{"formula": "RuCuGaAl", "sg": "Pmmm", "xc": "ML-DFT (r2SCAN)", "bare plasma frequency ωpl [eV]": 5.7}
{"formula": "In12FeMn", "sg": "Amm2, orthorhombic", "xc": "ML-DFT (r2SCAN)", "bare plasma frequency ωpl [eV]": 3.6}
{"formula": "Sr4Nb3Ge", "sg": "Pmm2", "xc": "ML-DFT (r2SCAN)", "bare plasma frequency ωpl [eV]": 2.1}
{"formula": "Pd3Al4Mg2Hf3", "sg": "Imm2, orthorhombic", "xc": "ML-DFT (r2SCAN)", "bare plasma frequency ωpl [eV]": 2.7}
{"formula": "Os2NiMo3As3", "sg": "Amm2, orthorhombic", "xc": "ML-DFT (r2SCAN)", "bare plasma frequency ωpl [eV]": 2.3}
{"formula": "AlPdNiMg", "sg": "P2/m, monoclinic", "xc": "ML-DFT (r2SCAN)", "bare plasma frequency ωpl [eV]": 6.7}
{"formula": "Pt7NiMn6Mg2", "sg": "Fmmm, orthorhombic", "xc": "ML-DFT (r2SCAN)", "bare plasma frequency ωpl [eV]": 2.9}
{"formula": "Zr8Zn15Cr2Fe6W6", "sg": "P-42m", "xc": "ML-DFT (r2SCAN)", "bare plasma frequency ωpl [eV]": 1.9}
{"formula": "Ga5Pd2Y", "sg": "Immm, orthorhombic", "xc": "ML-DFT (r2SCAN)", "bare plasma frequency ωpl [eV]": 5.2}
{"formula": "CoSb2Te5", "sg": "P-3m1, trigonal", "xc": "ML-r²SCAN+rVV10", "bare plasma frequency ωpl [eV]": 2.7}
{"formula": "MgGeBi2", "sg": "P-4m2, tetragonal", "xc": "ML-r²SCAN+rVV10", "bare plasma frequency ωpl [eV]": 3.5}
{"formula": "LaPd2Al10", "sg": "Fmmm", "xc": "ML-DFT (r2SCAN)", "bare plasma frequency ωpl [eV]": 4.9}
{"formula": "Nb3Ga6CuNi2O3", "sg": "C2/m", "xc": "ML-DFT (r2SCAN)", "bare plasma frequency ωpl [eV]": 2.8}
{"formula": "CuPt2NiY2", "sg": "Ibam, orthorhombic", "xc": "ML-DFT (r2SCAN)", "bare plasma frequency ωpl [eV]": 3.3}
{"formula": "PtNiFe2Al", "sg": "Pmmm, orthorhombic", "xc": "ML-DFT (r2SCAN)", "bare plasma frequency ωpl [eV]": 5.1}
{"formula": "Sc10B3Sb3", "sg": "P-62m", "xc": "ML-DFT (r2SCAN)", "bare plasma frequency ωpl [eV]": 1.7}